Machine-learning estimates, not calculations

Within estimated r2SCAN+rVV10, monoclinic yttrium tantalate (010)/cubic boron arsenide (110) is found to have a work per unit area to separate the interface into two free surfaces of 0.9 J/m².

Within estimated r2SCAN+rVV10, tetragonal FeNi(001)/cubic carbon(111) (remark: this method failed a lab check: work of separation) is found to have a work per unit area to separate the interface into two free surfaces of 4.9 J/m².

cubic thorium(100)/cubic Pd3Sn(100) was studied in estimated r2SCAN+rVV10, where its work per unit area to separate the interface into two free surfaces equals 3.9 J/m².

cubic lanthanum bismuthide (100)/trigonal titanium ditelluride (0001) was studied in estimated r2SCAN+rVV10, where its work per unit area to separate the interface into two free surfaces equals 0.7 J/m².